According to ML-r²SCAN, Cr2Fe3P in P63/mmc has a bulk modulus of 136 GPa.